Ce (001) bonded to Ni2Si (210)
functional: ML-r2SCAN+rVV10
remark: this method failed a lab check
metal–substrate work of adhesion W_a (not exceeding 2σ_metal): 3.0 J m⁻²

Os (0001) bonded to C-ended Ti3AlC (001)
functional: ML-r2SCAN+rVV10
remark: this method failed a lab check
metal–substrate work of adhesion W_a (not exceeding 2σ_metal): 4.5 J m⁻²

Rh (111) bonded to TaN-ended tungsten carbide-type TaN (10−11)
functional: ML-r2SCAN+rVV10
remark: this method failed a lab check
metal–substrate work of adhesion W_a (not exceeding 2σ_metal): 4.1 J m⁻²

Ir (001) bonded to Al-ended Nb2AlC (0001)
functional: ML-r2SCAN+rVV10
remark: this method failed a lab check
metal–substrate work of adhesion W_a (not exceeding 2σ_metal): 6 J m⁻²